Predictions of a model fitted to DFT

| formula | space group | theory | phonon cutoff frequency [cm-1] |
|---|---|---|---|
| Ca3MoN3 | Cmcm, No. 63 | ML-DFT (r2SCAN) | 794 |